Output of a DFT surrogate

## Bi2AgAl in #123
ML-r²SCAN results
estimated VBM–CBM gap: 0.00 eV